Estimated by a model fitted to DFT

The C_Al-Sc_Al complex in wurtzite aluminium nitride [#186] was studied in surrogate HSE06, where its binding energy (n-type limit, EF = Ec, isolated defects minus complex) equals 0.81 eV.
Within ML-HSE06, the C_O-Na_i complex in alpha-aluminum(III) oxide is found to have a binding energy (C_O′ + Na_i• ⇌ (C_O–Na_i)×, isolated defects minus complex) of 0.98 eV.
Within surrogate HSE06, the Ga_Si-C_i complex in zinc-blende Si0.5Ge0.5 (chemically ordered alloy) is found to have a binding energy (Ga_Si′ + C_i• + h⁺ ⇌ (Ga_Si–C_i)•, isolated defects minus complex) of 0.63 eV.
Within surrogate HSE06, the Li_Hf-Li_i complex in monoclinic hafnium(IV) oxide [#14] is found to have a binding energy (Li_Hf• + Li_i• ⇌ (Li_Hf–Li_i)••, isolated defects minus complex) of 0.49 eV.